| formula | theory | remark | electron barrier [eV] |
|---|---|---|---|
| Fm-3m Ag(100) on R-3c RhF3(01-12) | ML-r²SCAN+rVV10 with HSE06 band edges | this method failed a lab check | 1.5 |